Machine-learning estimates, not calculations

estimated HSE06 run on HfZrO4 (Pc), complex of a Be_Hf substitution and an extra, interstitial Na atom, an ordered alloy finished: binding energy for E_F pinned at the conduction band's bottom = 0.98 eV
ML-predicted HSE06 run on 4H-SiC, Ga on Si's site next to Sc on C's site finished: complex binding energy with E_F at the conduction band's bottom = -0.67 eV
surrogate HSE06 run on HfO2 (Pca21), Ag atom occupying a Hf site next to substitutional Mo on the Hf sublattice finished: charge-neutral pair binding energy = 4.4 eV
ML-estimated HSE06 run on wurtzite GaN, Fe replacing a Ga atom paired with Zr replacing a Ga atom finished: binding energy of the pair in charge state +1 = 0.09 eV
surrogate HSE06 run on monoclinic ZrO2, vacant Zr site as a nearest neighbour of the Ca_Zr substitutional defect finished: Fermi-level-dependent binding energy at mid-gap = -0.92 eV
estimated HSE06 run on wurtzite ZnO, substitutional N on the O sublattice next to Sn substituting for Zn finished: binding energy with pair and constituents neutral = 2.73 eV
ML-HSE06 run on alpha-Al2O3 (R-3c), C-on-O substitution and Fe occupying one Al site on neighbouring sites finished: binding energy with the Fermi level at the valence band's top = -1.04 eV
ML-estimated HSE06 run on zinc-blende CdTe, Ni at an interstitial site immediately neighbouring the In_Cd substitutional defect finished: charge-neutral pair binding energy = 0.1 eV
estimated HSE06 run on rutile TiO2 (P42/mnm), Ba on Ti's site next to Fe on Ti's site finished: fixed-charge binding energy for Ba_Ti(0) + Fe_Ti(-1) → Ba_Ti–Fe_Ti(-1) = 0.53 eV
ML-HSE06 run on zinc-blende GaAs (F-43m), P_Ga-Li_i pair finished: neutral-state association energy = 0.39 eV
estimated HSE06 run on zircon, ZrSiO4, first-neighbour pair formed by a single In atom replacing Zr and a vacancy left by a missing Si atom finished: binding energy associated with In_Zr(-1) + v_Si(0) → In_Zr–v_Si(-1) = 0.21 eV
ML-HSE06 run on zinc-blende BAs, nearest-neighbour configuration of the Mg_B substitutional defect and a single Sc atom replacing B finished: binding energy associated with Mg_B(-1) + Sc_B(0) → Mg_B–Sc_B(-1) = -0.01 eV
estimated HSE06 run on rhombohedral LaAlO3, one Sr atom in place of a host La atom immediately neighbouring Y on the La sublattice finished: binding energy for all-neutral constituents = 0.08 eV
ML-estimated HSE06 run on β-Ga2O3 (C2/m), In_Ga-Cl_i complex finished: binding energy (positive if they attract) (In_Ga(0) + Cl_i(-1) → In_Ga–Cl_i(-1)) = 0.3 eV
estimated HSE06 run on InGaZnO4 (P2/m), Mg on In's site next to Se on O's site, an ordered alloy finished: binding energy (positive if they attract) (Fermi level at the conduction band's bottom) = 0.1 eV
surrogate HSE06 run on α-quartz SiO2, nearest-neighbour configuration of Ca on the Si sublattice and the Zr-on-Si substitution finished: binding energy (positive if they attract) (Ca_Si(0) + Zr_Si(0) → Ca_Si–Zr_Si(0)) = 1.27 eV